Task: estimate the ML-r²SCAN with HSE06 band edges result for c-BN (110) with a Ti$_5$Ge$_3$ overlayer (remark: this method failed a lab check).
Answer: Φ$_{Bn}$ 3.17 eV

Task: estimate the ML-r²SCAN with HSE06 band edges result for PtSn2 on ZnS(001) (remark: this method failed a lab check).
Answer: Φ$_{Bn}$ 1.61 eV

Task: estimate the ML-r²SCAN with HSE06 band edges result for Si (001) with a ZrNi$_3$ overlayer (remark: this method failed a lab check).
Answer: Φ$_{Bn}$ 0.40 eV

Q: What does ML-r²SCAN with HSE06 band edges give for AlP (110) with a Sc$_5$Sn$_3$ overlayer (remark: this method failed a lab check)?
A: The Φ$_{Bn}$ is 0.41 eV.

Task: estimate the ML-r²SCAN with HSE06 band edges result for 6H-SiC (0001) with an Er$_3$Si$_5$ overlayer (remark: this method failed a lab check; 4f levels left out).
Answer: Φ$_{Bn}$ 1.00 eV

Q: What does ML-r²SCAN with HSE06 band edges give for c-BN (001) with a PtZn overlayer (remark: this method failed a lab check)?
A: The Φ$_{Bn}$ is 3.39 eV.

Task: estimate the ML-r²SCAN with HSE06 band edges result for Ge (001) with a Pd$_2$Ga overlayer (remark: this method failed a lab check).
Answer: Φ$_{Bn}$ 0.62 eV

Q: What does ML-r²SCAN with HSE06 band edges give for 6H-SiC (0001) with a ZrNi$_3$ overlayer (remark: this method failed a lab check)?
A: The Φ$_{Bn}$ is 1.23 eV.

Task: estimate the ML-r²SCAN with HSE06 band edges result for Si (110) with a Rh$_2$Sn overlayer (remark: this method failed a lab check).
Answer: Φ$_{Bn}$ 0.63 eV

Q: What does ML-r²SCAN with HSE06 band edges give for FeAs on c-BN(110) (remark: this method failed a lab check)?
A: The Φ$_{Bn}$ is 2.99 eV.

Q: What does ML-r²SCAN with HSE06 band edges give for ScGe on GaAs(110) (remark: this method failed a lab check)?
A: The Φ$_{Bn}$ is 0.47 eV.

Q: What does ML-r²SCAN with HSE06 band edges give for NbNi3 on Si(001) (remark: this method failed a lab check)?
A: The Φ$_{Bn}$ is 0.50 eV.

Q: What does ML-r²SCAN with HSE06 band edges give for InGaP$_2$ (110) with a LuSi overlayer (remark: this method failed a lab check)?
A: The Φ$_{Bn}$ is 0.71 eV.

Q: What does ML-r²SCAN with HSE06 band edges give for ZnO (10$\bar{1}$0) with an YGa$_6$ overlayer (remark: this method failed a lab check)?
A: The Φ$_{Bn}$ is -0.29 eV.

Q: What does ML-r²SCAN with HSE06 band edges give for 3C-SiC (001) with a Hf overlayer (remark: this method failed a lab check)?
A: The Φ$_{Bn}$ is 0.25 eV.

Q: What does ML-r²SCAN with HSE06 band edges give for ZnO (000$\bar{1}$) with a TiZn$_3$ overlayer (remark: this method failed a lab check)?
A: The Φ$_{Bn}$ is 0.25 eV.